According to ML-HSE06, Mg₂HSClO₃ (P6₃mc) has a predicted band-gap energy of 6.23 eV.
At the ML-HSE06 level, Y$_{2}$IrO$_{6}$ (P2$_{1}$2$_{1}$2$_{1}$) shows a predicted band-gap energy of 2.13 eV.
According to ML-GW (G₀W₀@r2SCAN), Nd$_{2}$Ga$_{3}$AlN$_{6}$ (P1) (remark: 4f levels left out) has a predicted band-gap energy of 3.28 eV.
At the ML-HSE06 level, Sr$_{2}$CaSn$_{6}$O$_{15}$ (Cmcm) shows a predicted band-gap energy of 3.51 eV.